Properties predicted by machine learning for possibly hypothetical materials (not simulated directly):

- Cd2(SO4)(OH)2 (C2/c), Cl on O's site, in the growth that favours it most: ML-r2SCAN with HSE06 band edges (remark: further charges may be stable) E_form (E_F at midgap) 1.1 eV
- Pr5Si2O8(SeO3)3F (P-1, triclinic), Cl substituting for O, under the most favorable growth conditions for the defect: ML-r2SCAN with HSE06 band edges (remark: further charges may be stable) E_form (E_F at midgap) 2.0 eV
- ordered Hg0.0625Cd0.4375Zn0.5Se0.5S0.5 (P1, triclinic), antisite Hg on the Zn sublattice, under the most favorable growth conditions for the defect: ML-r2SCAN+rVV10 with HSE06 band edges (remark: further charges may be stable) E_form (E_F at midgap) 0.1 eV
- BiSiTe3 (R-3, rhombohedral), H in an interstitial position, under the most favorable growth conditions for the defect: ML-r2SCAN+rVV10 with HSE06 band edges (remark: further charges may be stable) E_form (E_F at midgap) 1.5 eV
- Hf3Zr2TiO12 (P1, triclinic), interstitial O, under the most favorable growth conditions for the defect: ML-r2SCAN with HSE06 band edges (remark: further charges may be stable) E_form (E_F at midgap) 2.1 eV
- ScAl3C3 (P63/mmc, hexagonal), Hf substituting for Sc, under the most favorable growth conditions for the defect: ML-r2SCAN with HSE06 band edges (remark: further charges may be stable) E_form (E_F at midgap) -0.3 eV
- GaCrTeO6 (P42nm, tetragonal), missing Cr atom, under the most favorable growth conditions for the defect: ML-r2SCAN with HSE06 band edges (remark: further charges may be stable) E_form (E_F at midgap) 5.6 eV
- Hg3BeTe4 (I-42m), interstitial Cu: an ML model of the study of a defect (r2SCAN, against HSE06's band edges) (remark: further charges may be stable) defect formation energy (DFE) with E_F at the center of the band gap, under defect-favoring growth conditions 0.7 eV
- ordered ZnTe0.5Se0.5 (R3m, rhombohedral), Sn substituting for Se: an ML model of the study of a defect (r2SCAN+rVV10, against HSE06's band edges) (remark: further charges may be stable) defect formation energy (DFE) with E_F at the center of the band gap, under defect-favoring growth conditions 1.8 eV
- elemental silicon (P63/mmc, hexagonal), substitutional Al, under the most favorable growth conditions for the defect: ML-r2SCAN with HSE06 band edges (remark: further charges may be stable) E_form (E_F at midgap) 0.5 eV
- CdInAsS (R3m, rhombohedral), Sn substituting for In, under the most favorable growth conditions for the defect: ML-r2SCAN+rVV10 with HSE06 band edges (remark: further charges may be stable) E_form (E_F at midgap) -0.2 eV
- Bi7AlO12 (P-1, triclinic), Ir in an interstitial position: an ML model of the study of a defect (r2SCAN, against HSE06's band edges) (remark: further charges may be stable) defect formation energy (DFE) with E_F at the center of the band gap, under defect-favoring growth conditions 2.8 eV
- K4UTa3O12 (Im-3m, cubic), interstitial O: an ML model of the study of a defect (r2SCAN, against HSE06's band edges) (remark: further charges may be stable) defect formation energy (DFE) with E_F at the center of the band gap, under defect-favoring growth conditions 2.4 eV
- Cd3Te2S (P3m1, trigonal), Cl substituting for S: an ML model of the study of a defect (r2SCAN+rVV10, against HSE06's band edges) (remark: further charges may be stable) defect formation energy (DFE) with E_F at the center of the band gap, under defect-favoring growth conditions 0.2 eV
- Ba2TiS4 (Pnma, orthorhombic), Al substituting for Ti, under the most favorable growth conditions for the defect: ML-r2SCAN+rVV10 with HSE06 band edges (remark: further charges may be stable) E_form (E_F at midgap) 0.0 eV
- BaGeTeO6 (P-6c2, hexagonal), Rh substituting for Ge, under the most favorable growth conditions for the defect: ML-r2SCAN with HSE06 band edges (remark: further charges may be stable) E_form (E_F at midgap) 0.5 eV
- MoSeS (P-6m2), N on Se's site, in the growth that favours it most: ML-r2SCAN+rVV10 with HSE06 band edges (remark: further charges may be stable) E_form (E_F at midgap) 1.2 eV
- sulfur(VI) oxide (Pna21, orthorhombic), H in an interstitial position, under the most favorable growth conditions for the defect: ML-r2SCAN with HSE06 band edges (remark: further charges may be stable) E_form (E_F at midgap) 1.3 eV
- AgGaTeSe (Cc, monoclinic), As substituting for Se, under the most favorable growth conditions for the defect: ML-r2SCAN+rVV10 with HSE06 band edges (remark: further charges may be stable) E_form (E_F at midgap) 0.6 eV
- Sc7Ga3Mo2O21 (Pm, monoclinic), S in an interstitial position: an ML model of the study of a defect (r2SCAN, against HSE06's band edges) (remark: further charges may be stable) defect formation energy (DFE) with E_F at the center of the band gap, under defect-favoring growth conditions 1.2 eV
- Sn3GeO5 (P21, monoclinic), Pt in an interstitial position: an ML model of the study of a defect (r2SCAN, against HSE06's band edges) (remark: further charges may be stable) defect formation energy (DFE) with E_F at the center of the band gap, under defect-favoring growth conditions 2.1 eV
- Cd2RuBr6 (Pnnm, orthorhombic), H in an interstitial position: an ML model of the study of a defect (r2SCAN+rVV10, against HSE06's band edges) (remark: further charges may be stable) defect formation energy (DFE) with E_F at the center of the band gap, under defect-favoring growth conditions 1.8 eV
- H7C4N3O (Pm, monoclinic), B substituting for C, under the most favorable growth conditions for the defect: ML-r2SCAN with HSE06 band edges (remark: further charges may be stable) E_form (E_F at midgap) 1.6 eV
- YBiAl2O6 (Pmn21, orthorhombic), H in an interstitial position: an ML model of the study of a defect (r2SCAN, against HSE06's band edges, with one trapped carrier's self-interaction removed) (remark: further charges may be stable) defect formation energy (DFE) with E_F at the center of the band gap, under defect-favoring growth conditions 1.7 eV
- HgBe7Te8 (P1, triclinic), O in an interstitial position: an ML model of the study of a defect (r2SCAN, against HSE06's band edges) (remark: further charges may be stable) defect formation energy (DFE) with E_F at the center of the band gap, under defect-favoring growth conditions 2.5 eV
- AlSnO(BO3) (Pnma, orthorhombic), missing Al atom, under the most favorable growth conditions for the defect: ML-r2SCAN with HSE06 band edges (remark: further charges may be stable) E_form (E_F at midgap) 2.9 eV
- PbPtBr6 (C2/c, monoclinic), H in an interstitial position: an ML model of the study of a defect (r2SCAN+rVV10, against HSE06's band edges) (remark: further charges may be stable) defect formation energy (DFE) with E_F at the center of the band gap, under defect-favoring growth conditions 1.1 eV
- niobium trisulphide (P21/c, monoclinic), Br substituting for S, under the most favorable growth conditions for the defect: ML-r2SCAN+rVV10 with HSE06 band edges (remark: further charges may be stable) E_form (E_F at midgap) 1.6 eV
- RbCuZrSe2S (Cmcm, orthorhombic), antisite Zr on the S sublattice, under the most favorable growth conditions for the defect: ML-r2SCAN with HSE06 band edges (remark: further charges may be stable) E_form (E_F at midgap) 2.8 eV
- RbKPbSnBr2Cl4 (P21/m, monoclinic), S substituting for Cl: an ML model of the study of a defect (r2SCAN+rVV10, against HSE06's band edges, with one trapped carrier's self-interaction removed) (remark: further charges may be stable) defect formation energy (DFE) with E_F at the center of the band gap, under defect-favoring growth conditions 0.2 eV
- CdZnO2 (Pmn21), interstitial Zn, in the growth that favours it most: ML-r2SCAN with HSE06 band edges (remark: further charges may be stable) E_form (E_F at midgap) -0.3 eV
- AlSi4P (P3m1, trigonal), missing Al atom, under the most favorable growth conditions for the defect: ML-r2SCAN+rVV10 with HSE06 band edges (remark: further charges may be stable) E_form (E_F at midgap) 3.1 eV